Approximate values from a learned model for real and hypothetical materials (not first-principles results)

In$_2$S$_5$(20$\bar{1}$) in C2/m / ML-r2SCAN+rVV10 / ionization potential: 5.93 eV
YNi3V9 in R32, neutral Ni vacancy, Ni-rich / ML-r2SCAN / E$_{form}$: 3.00 eV
Mn2Cu7AgTe8 in P21/c, (11-3) surface, from the bulk band edges / ML-r2SCAN / ionization potential: 4.91 eV
amorphous tellurium lanthanum zirconium silicon oxide (La/(Te+La+Zr+Si) = 0.31, Zr/(Te+La+Zr+Si) = 0.09, Si/(Te+La+Zr+Si) = 0.07) / ML-r2SCAN with HSE06's shift (remark: a learned potential made the glass; this method failed a lab check) / predicted Tauc gap: 3.86 eV
Ag3GaP2 in P1 / ML-r2SCAN+rVV10 / formation enthalpy: -0.05 eV atom⁻¹
Rh (111)/monolayer ZrSe$_2$ / ML-r2SCAN+rVV10 with HSE06 band edges (remark: this method failed a lab check) / electron Schottky barrier: 0.41 eV
MgSe$_2$ in Pa$\bar{3}$, vacant Se site (VSe), under the most favorable growth conditions for the defect / ML-r2SCAN with HSE06 band edges (remark: further charges may be stable) / midgap formation energy: 1.20 eV
Ca$_2$HfO$_4$ in Pbam, Ta at the Hf position (TaHf) / ML-r2SCAN with HSE06 band edges (remark: further charges may be stable) / charge-state transition level (+/0) referenced to the VBM: 4.36 eV